Machine-learning estimates, not calculations

ML-HSE predicts that the complex formed by a N interstitial defect and La on the Hf site in ferroelectric orthorhombic HfO2 (remark: shallow levels aren't counted) has a (3+/2+) defect level above the top of the valence band of 0.67 eV.